All results below come from a machine-learned surrogate that estimates what the named method would give; none is a calculation or measurement. Some random noise has been added.

ML-HSE Eb for neutral pair from neutral constituents (positive if bound) for a defect pair of sodium at an interstitial site and sulfur at an interstitial site in anatase (titanium dioxide): 2.6 eV.
Within the ML-HSE approximation, the pairing energy for neutral defects (energy cost of separating the pair) for a Re dopant on a Sn site paired with a Cr dopant on a Sn site in α-tin(II) oxide (P4/nmm) takes the value about 1.2 eV.
The ML-HSE prediction for the pair binding energy for neutral pair from neutral constituents (energy released on pairing) of Si on Y's site next to interstitial H in cubic Y2O3 (Ia-3) is 0.85 eV.
The short answer is that the ML-HSE binding energy (positive if they attract) (between neutral defects) for a defect pair of a vacancy on the zinc sublattice and a scandium interstitial in InGaZnO₄ (#10, alloy in an ordered configuration) is 7.7 eV.
The binding energy (positive if they attract) (between neutral defects) that ML-HSE assigns to tellurium-site phosphorus adjacent to the nickel interstitial (P_{Te}–Ni_{i}) in cadmium telluride is 1.3 eV.
